Surrogate-model predictions for materials that may not exist.

With ML-r2SCAN meta-GGA, we obtain for ZnCdMg2O4 (I-42m, No. 121) (remark: without LO-TO splitting) a highest-frequency Γ mode without LO–TO splitting of 551 cm-1.

Calculations on Sn2InNa2Cl7 (Imm2, No. 44) with ML-r2SCAN+rVV10 (remark: without LO-TO splitting) yield a highest-frequency Γ mode without LO–TO splitting of 255 cm-1.